## hexagonal La5Ge3(11-22) surface (P6_3/mcm)
ML-DFT-PBEsol results
surface formation energy: 0.88 J/m²

## glassy Si23.4Ba11P2.2O63.4
ML-r2SCAN+rVV10 results
remark: a learned potential made the glass
formation energy relative to the pure elements: -3.08 eV atom⁻¹

## K3Gd(BO3)2 (P63/mmc)
ML-evGW0 results
predicted E_gap: 6.37 eV

## fluorite-structured CdF2(111) with a Na(110) overlayer
ML-r2SCAN+rVV10 with HSE06 band edges results
barrier height Φ_Bn: -0.21 eV